Surrogate-model predictions

Pmmn Cu3Sn(001) on P-6m2 WC(10-10)
functional: surrogate r2SCAN+rVV10
work of separation W_sep: 2.43 J/m²

MoSi2(110) grown on GaP(110)
functional: surrogate r2SCAN+rVV10
remark: this method failed a lab check: work of separation
work of separation W_sep: 1.61 J/m²

Fm-3m Ir(111) on P63/mmc Mg(0001)
functional: surrogate r2SCAN+rVV10
work of separation W_sep: 3.56 J/m²

MgH2(100) grown on CdTe(100)
functional: surrogate r2SCAN+rVV10
work of separation W_sep: 0.5 J/m²